Estimates for ideal, clean interfaces

Formula, Functional, Work of separation [J/m²]
hexagonal C (0001)/cubic ZrRh3 (100), ML-r²SCAN+rVV10, 1.1